compound & space group & system & functional & ionization energy [eV] \\
\hline
monoclinic TlGaSe$_{2}$ (thallium gallium selenide) & C2/c, no. 15 & (0 1 0) surface plane & ML-r²SCAN+rVV10 & 5.1 \\
orthorhombic CaS$_{3}$O$_{6}$ & Cmmm, no. 65 & (2 0 1) surface plane & ML-DFT-r2SCAN & 6.4 \\
GaSi4As & P63mc & (11-20) surface & ML-DFT-r2SCAN & 5.1 \\
rhombohedral CuAlO$_{2}$ (copper(I) aluminate) & R$\bar{3}$m, no. 166 & (01$\bar{1}$2) surface plane & ML-r²SCAN+U & 5.0 \\
monoclinic C$_{4}$H$_{12}$O$_{3}$P$_{2}$ & C2/c, no. 15 & (1 0 0) surface plane & ML-DFT-r2SCAN & 6.0 \\
monoclinic AgSbSeO$_{2}$F$_{6}$ & P2$_{1}$/c, no. 14 & (1 1 1) surface plane & ML-DFT-r2SCAN & 7.6 \\
AlMoO3(OH)3 & P63 & (10-10) surface & ML-r²SCAN+rVV10 & 8.1 \\
BaCdS2 & R-3m & (10-14) surface & ML-r²SCAN+rVV10 & 4.7 \\
rhombohedral GaC$_{2}$N & R3m, no. 160 & (11$\bar{2}$0) surface plane & ML-DFT-r2SCAN & 5.3 \\
tetragonal MnPtS$_{2}$ & I4$_{1}$22, no. 98 & (1 1 2) surface plane & ML-DFT-r2SCAN & 5.5 \\
monoclinic Ba$_{2}$LaLuGa$_{2}$O$_{8}$ & P2$_{1}$, no. 4 & (1 0 0) surface plane & ML-DFT-r2SCAN & 5.3 \\
Ca3Lu2Si3O12 & Ia-3d & (110) surface & ML-r²SCAN+rVV10 & 5.2 \\
orthorhombic Ba$_{4}$P$_{2}$O & Pnma, no. 62 & (0 1 0) surface plane & ML-r²SCAN+rVV10 & 2.5 \\
orthorhombic Rb$_{2}$PbBr$_{4}$ & Pbam, no. 55 & (1 1 1) surface plane & ML-r²SCAN+rVV10 & 5.8 \\
rhombohedral HgAlAsS & R3m, no. 160 & (11$\bar{2}$0) surface plane & ML-DFT-r2SCAN & 5.7 \\
orthorhombic Zn$_{2}$CdTe$_{3}$ & Imm2, no. 44 & (1 0 0) surface plane & ML-DFT-r2SCAN & 5.5 \\
rhombohedral Ba$_{3}$In$_{2}$O$_{9}$ & R$\bar{3}$c, no. 167 & (01$\bar{1}$2) surface plane & ML-DFT-r2SCAN & 4.6 \\
orthorhombic Rb$_{2}$PdSe$_{2}$ & Immm, no. 71 & (1 1 0) surface plane & ML-r²SCAN+rVV10 & 3.4 \\
orthorhombic RbSnBi & C222$_{1}$, no. 20 & (1 0 0) surface plane & ML-DFT-r2SCAN & 3.5 \\
orthorhombic TlKCl$_{4}$ & Pnma, no. 62 & (0 0 1) surface plane & ML-DFT-r2SCAN & 8.1 \\
orthorhombic MgBe$_{3}$Se$_{4}$ & Pmn2$_{1}$, no. 31 & (1 1 0) surface plane & ML-DFT-r2SCAN & 6.4 \\
orthorhombic Cs$_{4}$V$_{2}$GeSn & Pmmn, no. 59 & (1 0 0) surface plane & ML-DFT-r2SCAN & 1.5 \\
RbInGeWO6 & P21 & (10-1) surface & ML-r²SCAN+U+rVV10 & 5.0 \\
orthorhombic Ba$_{3}$MoN$_{4}$ & Pbca, no. 61 & (0 2 1) surface plane & ML-DFT-r2SCAN & 2.3 \\
CsK3ZnO3 & Cc & (111) surface & ML-DFT-r2SCAN & 1.9 \\
trigonal MnSn$_{2}$S$_{6}$ & P$\bar{3}$m1, no. 164 & (0001) surface plane & ML-DFT-r2SCAN & 6.6 \\
BiCr3(BO3)4 & R32 & (0001) surface & ML-DFT-r2SCAN & 4.6 \\
triclinic GdMnO(AsO$_{4}$) & P$\bar{1}$, no. 2 & (1 0 0) surface plane & ML-r²SCAN+U & 5.5 \\
trigonal HgIn$_{2}$Se$_{4}$ (mercury indium selenide) & P$\bar{3}$m1, no. 164 & (01$\bar{1}$3) surface plane & ML-r²SCAN+rVV10 & 5.5 \\
orthorhombic PbGa$_{2}$S$_{4}$ & Fddd, no. 70 & (0 0 1) surface plane & ML-DFT-r2SCAN & 5.8 \\
rhombohedral HgNi$_{7}$C$_{32}$O$_{32}$ & R3, no. 146 & (10$\bar{1}$0) surface plane & ML-r²SCAN+U & 6.8 \\
trigonal Ba$_{3}$ZnAs$_{2}$O$_{9}$ & P$\bar{3}$m1, no. 164 & (10$\bar{1}$1) surface plane & ML-DFT-r2SCAN & 4.9 \\